| Formula | Symmetry | Method | Density of states at the Fermi energy [per eV per atom] |
|---|---|---|---|
| monoclinic Cu3 La4 Mg6 Rh2 | No. 12 | ML-DFT (r2SCAN) | 0.628 |
| orthorhombic Ge4 Hf3 Rh1 S13 | No. 26 | ML-r²SCAN+rVV10 | 0.141 |
| orthorhombic Mn1 Te3 V1 | No. 38 | ML-r²SCAN+rVV10 | 0.397 |
| BaAuGa2Sn | I4mm | ML-DFT (r2SCAN) | 0.345 |
| NaRh2Au2In7 | Cmm2 | ML-DFT (r2SCAN) | 0.400 |
| LaRuGa | C2/m | ML-DFT (r2SCAN) | 0.603 |
| tetragonal Ir1 Sc4 | No. 87 | ML-DFT (r2SCAN) | 0.77 |
| tetragonal Ca1 Ge1 La1 | No. 129 | ML-DFT (r2SCAN) | 0.223 |
| monoclinic Sc6 Si1 Sr2 Zn1 | No. 12 | ML-DFT (r2SCAN) | 0.682 |
| tetragonal Ge2 Ir1 Pd1 Y1 | No. 119 | ML-DFT (r2SCAN) | 0.500 |
| Ru3SiC | Pm-3m | ML-DFT (r2SCAN) | 0.334 |
| cubic As12 Os4 Y1 | No. 204 | ML-DFT (r2SCAN) | 0.460 |
| Sc4As2N | I4/mmm | ML-DFT (r2SCAN) | 0.682 |
| tetragonal La2 Mg1 Si7 | No. 115 | ML-DFT (r2SCAN) | 0.461 |
| orthorhombic Ba1 Mg6 Sb6 U2 | No. 65 | ML-r²SCAN+rVV10 | 0.164 |
| tetragonal Al1 Ga1 In1 Pd1 | No. 107 | ML-DFT (r2SCAN) | 0.291 |
| rhombohedral La3 Ni4 | No. 148 | ML-DFT (r2SCAN) | 0.72 |
| TiRhZn6 | P-6m2 | ML-DFT (r2SCAN) | 0.402 |
| Al15Fe4Ni2 | Cmmm | ML-DFT (r2SCAN) | 0.279 |
| Ti3Ga2 | P4/mbm | ML-DFT (r2SCAN) | 0.633 |
| hexagonal Au1 Cu5 O3 | No. 189 | ML-DFT (r2SCAN) | 0.216 |
| La2Ga8CoIr2 | P4/m | ML-DFT (r2SCAN) | 0.375 |
| hexagonal C1 Cu2 Mn2 | No. 183 | ML-DFT (r2SCAN) | 0.319 |
| orthorhombic Al2 Co1 Y3 | No. 62 | ML-DFT (r2SCAN) | 0.706 |